These calculated values have been blurred a little, so none is exact

When a vacant oxygen site next to a V_O vacancy in ferroelectric orthorhombic HfO2 is calculated with approximate HSE06, the reaction energy gain for v_O(0) + v_O(0) → v_O–v_O(0) is 0.41 eV.